{"formula": "triclinic Ag2PbBiF8", "sg": "P-1, No. 2", "xc": "ML-r²SCAN", "remark": "without LO-TO splitting", "ω_max(Γ) [cm-1]": 406}
{"formula": "YCoO3", "sg": "Imma", "xc": "ML-r²SCAN", "remark": "without LO-TO splitting", "ω_max(Γ) [cm-1]": 701}
{"formula": "orthorhombic Ag5Br5F2", "sg": "Pnnm, No. 58", "xc": "ML-PBEsol+U", "remark": "without LO-TO splitting", "ω_max(Γ) [cm-1]": 294}
{"formula": "hexagonal Sr2Ag2CuP3", "sg": "P6_3/mmc, No. 194", "xc": "ML-r²SCAN", "remark": "without LO-TO splitting", "ω_max(Γ) [cm-1]": 320}
{"formula": "cubic Ta2Al18Tl2InGa3", "sg": "Fd-3m, No. 227", "xc": "ML-r²SCAN", "remark": "without LO-TO splitting", "ω_max(Γ) [cm-1]": 383}
{"formula": "monoclinic MgMoF6", "sg": "C2/m, No. 12", "xc": "ML-r2SCAN+U", "remark": "without LO-TO splitting", "ω_max(Γ) [cm-1]": 657}
{"formula": "Li2Mg2AlH9", "sg": "P63", "xc": "ML-r²SCAN", "remark": "without LO-TO splitting", "ω_max(Γ) [cm-1]": 1734}
{"formula": "triclinic C17H15NO2S", "sg": "P-1, No. 2", "xc": "ML-r²SCAN", "remark": "without LO-TO splitting", "ω_max(Γ) [cm-1]": 3181}
{"formula": "monoclinic Co2Te3O8", "sg": "C2/c, No. 15", "xc": "ML-r2SCAN+U", "remark": "without LO-TO splitting", "ω_max(Γ) [cm-1]": 758}
{"formula": "rhombohedral KBaInSO6", "sg": "R3m, No. 160", "xc": "ML-r²SCAN", "remark": "without LO-TO splitting", "ω_max(Γ) [cm-1]": 979}
{"formula": "CsZnTiOF5", "sg": "Imma", "xc": "ML-PBE0", "remark": "without LO-TO splitting", "ω_max(Γ) [cm-1]": 848}
{"formula": "hexagonal K3Si(SbO3)F6", "sg": "P6_3/mmc, No. 194", "xc": "ML-r²SCAN", "remark": "without LO-TO splitting", "ω_max(Γ) [cm-1]": 967}
{"formula": "Ca11Sc14Se16S16", "sg": "C2", "xc": "ML-r²SCAN", "remark": "without LO-TO splitting", "ω_max(Γ) [cm-1]": 336}
{"formula": "Cu2ZnGaS4", "sg": "I-42m", "xc": "ML-r²SCAN", "remark": "without LO-TO splitting", "ω_max(Γ) [cm-1]": 360}
{"formula": "triclinic InGaSiGeO7", "sg": "P1, No. 1", "xc": "ML-r²SCAN", "remark": "without LO-TO splitting", "ω_max(Γ) [cm-1]": 937}
{"formula": "tetragonal Sr5TeS4", "sg": "I4/m, No. 87", "xc": "ML-r2SCAN+rVV10", "remark": "without LO-TO splitting", "ω_max(Γ) [cm-1]": 239}
{"formula": "tetragonal CsNaO", "sg": "P4/nmm, No. 129", "xc": "ML-r2SCAN+rVV10", "remark": "without LO-TO splitting", "ω_max(Γ) [cm-1]": 332}
{"formula": "rhombohedral CaIn2P2", "sg": "R-3m, No. 166", "xc": "ML-r2SCAN+rVV10", "remark": "without LO-TO splitting", "ω_max(Γ) [cm-1]": 291}
{"formula": "orthorhombic GaAl4N5", "sg": "Pmm2, No. 25", "xc": "ML-r²SCAN", "remark": "without LO-TO splitting", "ω_max(Γ) [cm-1]": 794}
{"formula": "monoclinic BaIn2(Nb2O7)2", "sg": "P2_1/m, No. 11", "xc": "ML-r²SCAN", "remark": "without LO-TO splitting", "ω_max(Γ) [cm-1]": 900}
{"formula": "monoclinic CuScS2", "sg": "C2/m, No. 12", "xc": "ML-r²SCAN", "remark": "without LO-TO splitting", "ω_max(Γ) [cm-1]": 359}
{"formula": "monoclinic Cd2VS2", "sg": "C2/m, No. 12", "xc": "ML-r2SCAN+rVV10", "remark": "without LO-TO splitting", "ω_max(Γ) [cm-1]": 382}
{"formula": "tetragonal AgMnS2", "sg": "I-42d, No. 122", "xc": "ML-r2SCAN+rVV10", "remark": "without LO-TO splitting", "ω_max(Γ) [cm-1]": 339}
{"formula": "triclinic CrTiGeO6", "sg": "P1, No. 1", "xc": "ML-r2SCAN+U", "remark": "without LO-TO splitting", "ω_max(Γ) [cm-1]": 801}
{"formula": "monoclinic SrNb2MoO7", "sg": "C2/m, No. 12", "xc": "ML-r²SCAN", "remark": "without LO-TO splitting", "ω_max(Γ) [cm-1]": 762}
{"formula": "HgAsO3", "sg": "Ima2", "xc": "ML-r²SCAN", "remark": "without LO-TO splitting", "ω_max(Γ) [cm-1]": 903}
{"formula": "cubic Pb2LuAl3O8", "sg": "Pn-3m, No. 224", "xc": "ML-r²SCAN", "remark": "without LO-TO splitting", "ω_max(Γ) [cm-1]": 968}
{"formula": "tetragonal Li3BaHoO4", "sg": "P-42m, No. 111", "xc": "ML-r²SCAN", "remark": "without LO-TO splitting", "ω_max(Γ) [cm-1]": 632}
{"formula": "hexagonal SrP", "sg": "P-62m, No. 189", "xc": "ML-r2SCAN+rVV10", "remark": "without LO-TO splitting", "ω_max(Γ) [cm-1]": 441}
{"formula": "Sr2GeTe2S2", "sg": "P21/m", "xc": "ML-r2SCAN+rVV10", "remark": "without LO-TO splitting", "ω_max(Γ) [cm-1]": 387}
{"formula": "monoclinic CeHfSn2Bi4O12", "sg": "Cm, No. 8", "xc": "ML-r2SCAN+U", "remark": "without LO-TO splitting", "ω_max(Γ) [cm-1]": 652}
{"formula": "Ni3(AsO4)2", "sg": "P21/c", "xc": "ML-r²SCAN", "remark": "without LO-TO splitting", "ω_max(Γ) [cm-1]": 860}